According to ML-r²SCAN, CuPbO3 (space group R-3) has a r2SCAN-calculated ε_inf of 8.6.
According to ML-HSE06, LiPH2Se3O (space group P-1) has a high-frequency dielectric constant of 4.13.